Machine-learning estimates for real and hypothetical materials

Q: What does ML-r2SCAN and r2SCAN+rVV10 give for ordered BaIn₂As₀.₂₅P₁.₇₅ (space group P3m1, trigonal)?
A: The high-frequency relative permittivity is 11.

Q: What does ML-r2SCAN and r2SCAN+rVV10 give for silicon monosulfide (space group Cmc2₁, orthorhombic)?
A: The low-frequency dielectric constant is 9.

Task: estimate the ML-r²SCAN result for KLi₂FeO₃ (space group C2, monoclinic).
Answer: ΔEf -1.9 eV atom⁻¹

Q: What does ML-r²SCAN give for ordered Ta₀.₅Nb₀.₅As (space group P312, trigonal)?
A: The bare plasma frequency ωpl is 1.8 eV.

Q: What does ML-r2SCAN on a learned potential's paths give for Ba migration by the vacancy mechanism in BaRu2Ge2 (space group I4/mmm) (path: the easiest)?
A: The migration barrier is 1.6 eV.

Q: What does ML-r²SCAN give for the (312̄) facet of ordered La₃AsTe₁.₅S₀.₅ (space group C2/m, monoclinic)?
A: The surface energy σ is 0.6 J m-2.

Q: What does ML-r2SCAN+rVV10 give for TiH₁₂C₁₃Br₃O₇ (space group P2₁, monoclinic)?
A: The hole effective mass mp* is 14 m_e.

Task: estimate the ML-r²SCAN result for the Gd/diamond(110) interface.
Answer: interface energy E_int 2.6 J m-2

Q: What does ML-r2SCAN+rVV10 give for Rb₄Y₃BiSe₈ (space group R3̄m, rhombohedral)?
A: The ΔEf is -1.8 eV atom⁻¹.

Task: estimate the ML-r²SCAN result for Sc2ZnS4 (space group Pnma).
Answer: r2SCAN high-frequency relative permittivity 6.7

Q: What does ML-r²SCAN give for Th₂MgV₁₂N₆ (space group P3m1, trigonal)?
A: The ΔEf is -0.9 eV atom⁻¹.

Task: estimate the ML-r²SCAN result for amorphous Ti64Sb36 oxide (remark: a learned potential made the glass).
Answer: energy of formation -2.4 eV atom⁻¹

Q: What does an ML model of the study of adsorption in HSE06+D4 (starting from r2SCAN's structures) give for the (010) facet of MgMn₃Co₆ (space group P1, triclinic)?
A: The HSE06+D4 adsorption energy of carbon is 1.4 eV.

Task: estimate the ML-r2SCAN+rVV10 result for AlVMoO6 (space group P-1).
Answer: shear modulus G 125 GPa

Q: What does ML-HSE06 on a learned potential's paths give for vacancy-mediated barium self-diffusion in BaSc₂(SeO₃)₄ (space group P1̄, triclinic) (ion charge: 2, path: the easiest)?
A: The migration barrier is 0.9 eV.

Q: What does ML-HSE06+SOC give for the Si₀.₅₆₂₅Ge₀.₄₃₇₅/Si₀.₂₅Ge₀.₇₅ heterojunction, coherently strained to (001)-oriented Si (remark: this method failed a lab check)?
A: The conduction band step from Si₀.₅₆₂₅Ge₀.₄₃₇₅ to Si₀.₂₅Ge₀.₇₅ is 0.1 eV.

Task: estimate the ML-r²SCAN result for Ca₂Zn₆Si₃ (space group P6̄2m, hexagonal).
Answer: compression modulus 73 GPa

Task: estimate the ML-r2SCAN+rVV10 with HSE06 band edges result for P4/mmm TiAl(001) on Fm-3m BaS(100) (remark: this method failed a lab check).
Answer: ΦBn 0.0 eV

Q: What does ML-r2SCAN+rVV10 give for Se₇H₅Cl₂FN₂O₃ (space group P1̄, triclinic)?
A: The hole effective mass mp* is 3.2 m_e.

Q: What does ML-r²SCAN give for ScRhAs (space group Pnma, orthorhombic)?
A: The electron-phonon resistivity at 300 K is 81 uOhm cm.

Q: What does ML-r2SCAN with hybrid band edges give for the 4H-SiC–Ga₀.₉B₀.₁O₀.₉₁N₀.₃₉ interface (remark: a learned potential made the glass; this method failed a lab check)?
A: The conduction band offset (Ga₀.₉B₀.₁O₀.₉₁N₀.₃₉ minus 4H-SiC) is -1.0 eV.

Task: estimate the ML-r2SCAN+rVV10 with HSE06 band edges result for TiSi₂(010) [Cmcm] on HfO₂(100) [Pca2₁] (remark: this method failed a lab check).
Answer: ΦBn 1.5 eV

Q: What does ML-r2SCAN with HSE06 band edges give for the Mg(Ga) defect in BaDyGaS₄ (space group P2₁2₁2₁, orthorhombic) (remark: further charges may be stable; 4f levels left out)?
A: The ε(0/-) − Ev is 0.6 eV.

Task: estimate the ML-r2SCAN+rVV10 with HSE06 band edges result for cubic ScS(100) on orthorhombic CoAsS(100), coincidence cell 4 (remark: this method failed a lab check).
Answer: ΦBn 0.8 eV

Q: What does ML-r²SCAN give for the (101̄1) facet of indium phosphide (space group P6₂22, hexagonal)?
A: The surface energy σ is 0.6 J m-2.

Task: estimate the ML-HSE06 on a learned potential's paths result for vacancy-mediated oxygen self-diffusion in ordered Ti₀.₂₅Zr₀.₇₅O₂ (space group P1, triclinic) (ion charge: -2, path: the easiest).
Answer: migration barrier 0.6 eV

Q: What does ML-HSE06 on a learned potential's paths give for diffusion of interstitial mercury in ordered Mg₀.₅Hg₀.₅As₂ (space group F222, orthorhombic) (ion charge: 3, path: the easiest)?
A: The migration barrier is 0.4 eV.

Q: What does ML-r2SCAN+rVV10 with HSE06 band edges give for Re(0001) on a sinoite-structured Si₂N₂O(110) substrate?
A: The ΦBn is 4.1 eV.

Task: estimate the ML-r²SCAN result for Cu₃VCr₂ (space group Cmmm, orthorhombic).
Answer: compression modulus 130 GPa

Task: estimate the ML-r²SCAN result for amorphous Co39B46Al15 (remark: a learned potential made the glass).
Answer: density (d) 6.2 g/cm3

Task: estimate the ML-r²SCAN result for a dilute In dopant in iridium (space group Fm3̄m, cubic).
Answer: solution energy relative to the elemental solute 0.5 eV

Q: What does ML-r2SCAN with hybrid band edges give for amorphous Ga0.7Ba0.3O1.35 on Ge (remark: a learned potential made the glass; this method failed a lab check)?
A: The conduction band offset (Ga₀.₇Ba₀.₃O₁.₃₅ minus Ge) is 1.3 eV.